Estimates, from a fitted model

# ML-estimated elastic constant C12 [gigapascals]; ML-estimated bulk modulus [GPa]; ML-estimated enthalpy of formation ΔH_f [eV/atom]; ML-estimated Debye temperature [K]; ML-estimated highest zone-centre phonon frequency [cm-1]
Cu-Rh compound Cu0.95Rh0.05 is 126 148 0.00 341 267
NaCdF3 is 39.3 57 -2.62 326 450
GaN0.98O0.02 is 137 202 -0.75 626 703
BaBrH0.8F0.2 is 20.9 33.7 -2.06 206 709
Nb-Os-Rh compound Nb0.885Os1.8Rh0.2 is 228 324 -0.20 361 260
Nb-Mo compound Nb0.3Mo0.7 is 158 239 -0.07 399 291
praseodymium niobium oxide PrNbO4 is 57 132 -3.39 391 808
Lu-Fe-Pb compound Lu12Fe2.77Pb2.23 is 37.4 66 -0.33 194 187
Sr5Ir2PbO11 is 88 122 -2.19 335 686
tantalum silicide Ta0.2Si0.8 is 78 163 -0.30 581 426
BaNi is 20.5 29.2 -0.05 152 212
thallium calcium chloride TlCaCl3 is 14.3 23.2 -2.08 183 256
ruthenium titanium carbide Ru0.01Ti0.99C is 116 242 -0.96 930 568
Mo3Sb6.85In0.15 is 78 113 -0.08 279 257
copper silicide Cu5Si2 is 105 139 -0.08 388 341
GeAg is 61 80 0.09 234 205
Mn0.8Cr0.2 is 62 122 -0.07 429 302
titanium osmium carbide TiOs0.0481C0.9129 is 120 241 -0.94 845 662
TeSe2 is 9.0 19.2 -0.03 160 212
Ba0.92Cs0.08ClF is 25.1 42.4 -3.59 242 294
Sr(BrO3)2 is 22.7 31.9 -0.82 257 827
Cs5Tb2EuAg2Cl15 is 14.7 24.6 -2.26 163 271
zirconium titanium carbide Zr0.9Ti0.1C0.94 is 103 220 -1.05 707 582
LiBrO3 is 19.1 30.4 -0.74 322 823